Output of a DFT surrogate for real and hypothetical materials (not calculations):

compound & space group & case & theory & remark & result \\
\hline
ZrGeS3Se & P1, No. 1 & - & ML-r2SCAN+rVV10 and r2SCAN & - & largest thickness coupling k2 0.76 % \\
Mn2GeTaLa6 & P3m1 & - & ML-r2SCAN+rVV10 & - & size of the spin polarisation at Fermi level 0.7 % \\
NaBa4W2N7 & P2/c & - & ML-r2SCAN + spin-orbit coupling & - & conduction spin splitting coefficient α 0.0000 eV Å \\
Cs2RhF6 & P42/mnm & - & ML-r2SCAN shifted to the HSE06 gap & - & refractive index at 589 nm (across c) 1.60 \\
SrSc7Pa2Ga7O27 & P-4 & - & ML-r2SCAN & - & vibrational free energy (1000 K) -208 meV/atom \\
HfTi2CsC4 & P2/m, No. 10 & - & ML-r2SCAN & - & lowest plasmon 10.5 eV \\
Ag(111) on Mo-terminated Mo2B(001) & - & - & ML-r2SCAN+rVV10 & this method failed a lab check & work of adhesion (at most twice the metal's surface energy) 2.50 J/m² \\
Nb8AlN9 & R-3m, No. 166 & - & ML-r2SCAN & - & magnetic moment 0.000 μB/atom \\
La9Si12Ag6Rh4N2 & P1 & - & ML-r2SCAN & - & resistivity times mean free path along best axis 24.1 ×10⁻¹⁶ Ω m² \\
FeMg2La & Cmcm, No. 63 & - & ML-r2SCAN & - & interband ε2 (1.25 eV) 30.7 \\
O2B & P42/mnm & neutral B vacancy & ML-r2SCAN & - & change of the net moment by a vacancy 0.957 μB \\
Sr2NdMg4Al3N8 & Pm & - & ML-r2SCANh & - & density 4.38 g/cm³ \\